Values estimated by a neural network for possibly hypothetical materials (not simulated directly)

[ML-r2SCAN+rVV10] Sc₂TiO₂ (space group P3̄m1): formation enthalpy = -2.50 eV atom⁻¹
[ML-r2SCAN+U] Pd₂ScAlO₄ (space group P3̄m1): formation enthalpy = -2.36 eV atom⁻¹
[ML-r2SCAN meta-GGA] Y3RuPd3Ge2 (space group Cmmm): formation enthalpy = -0.88 eV atom⁻¹
[ML-r2SCAN+rVV10] La₂CoSb₃ (space group Ibca): formation enthalpy = -0.90 eV atom⁻¹
[ML-r2SCAN meta-GGA] Ho10Cr3Ga5Fe2 (space group Pm): formation enthalpy = -0.31 eV atom⁻¹
[ML-r2SCAN meta-GGA] TmZrGe4 (space group Amm2): formation enthalpy = -0.64 eV atom⁻¹
[ML-r2SCAN meta-GGA] Pr₂Cu₄Ag₃Pd₅Pt (space group R3̄): formation enthalpy = -0.39 eV atom⁻¹
[ML-r2SCAN meta-GGA] CuBeGaTe3 (space group Cm): formation enthalpy = -0.37 eV atom⁻¹
[ML-r2SCAN meta-GGA] V₆Mo₃C₈ (space group P6₃/mcm): formation enthalpy = -0.40 eV atom⁻¹
[ML-r2SCAN meta-GGA] Pt₈FeZr₂ (space group C2/m): formation enthalpy = -0.77 eV atom⁻¹
[ML-r2SCAN meta-GGA] Sr₂Ir₁₂P₇ (space group P6̄): formation enthalpy = -0.65 eV atom⁻¹
[ML-r2SCAN+rVV10] Li₆YTa₂Bi₃O₁₈ (space group R3): formation enthalpy = -2.12 eV atom⁻¹
[ML-r2SCAN+rVV10] Tl₃AuSe (space group P2₁/m): formation enthalpy = -0.25 eV atom⁻¹
[ML-r2SCAN meta-GGA] Ba₆RuSb₂ (space group P6̄2m): formation enthalpy = -0.62 eV atom⁻¹
[ML-DFT (PBEsol)] Zn₈Ta₇O₂₄(PO₄) (space group Pm): formation enthalpy = -2.27 eV atom⁻¹
[ML-rev-vdW-DF2] Ti₆BSe₃S₁₀ (space group P4₃32): formation enthalpy = -1.21 eV atom⁻¹